Estimates, from a fitted model

# ML-estimated refractive index; ML-estimated static relative permittivity; ML-estimated shear modulus G [GPa]; ML-estimated formation enthalpy [eV/atom]
Ca<sub>0.3645</sub>Cd<sub>0.0405</sub>Sr<sub>0.336</sub>Ba<sub>0.259</sub>F<sub>2</sub>: 1.5, 8.5, 32, -4.11
AgCo3O5: 2.7, 11.5, 44, -1.05
CsK2Fe3C4ClO14 [P-1]: 1.8, 8.7, 24, -1.75
PtC<sub>2</sub>H<sub>6</sub>I<sub>2</sub>: 2.0, 4.82, 6.4, -0.18
CuH<sub>4</sub>NF<sub>3</sub>: 1.5, 5.1, 14, -1.21
Ca2MgP2: 2.8, 13.7, 34, -1.21
Ru2RhPb3O9: 3.1, 45.5, 40, -1.17
RbZnCl<sub>3</sub>: 1.6, 6.7, 7.9, -1.84
TlCoTeO<sub>5</sub>: 2.1, 12.6, 35, -1.18
Ba<sub>2</sub>TiV<sub>2</sub>F<sub>18</sub>: 1.5, 7.2, 16, -3.35
Mn4Ge4SnRh2H2O18: 2.0, 11.2, 51, -1.78
TlICl<sub>2</sub>: 2.1, 11.0, 5.8, -0.68
RbMg(BO<sub>2</sub>)<sub>3</sub>: 1.6, 5.4, 32, -2.75
Cs<sub>2</sub>SbB<sub>3</sub>O<sub>8</sub>: 1.6, 6.9, 27, -2.37
Ba<sub>6</sub>Gd<sub>2</sub>Ti<sub>4</sub>S<sub>17</sub>: 2.8, 35.4, 29, -2.05
ZnFeGeO<sub>4</sub>(OH): 2.0, 11.7, 49, -1.69